Estimated by a model fitted to DFT

At the estimated r2SCAN level, interstitial Mn diffusion in HfO2 (Pca21) (polar orthorhombic, charge +2) shows a migration energy of 2.79 eV.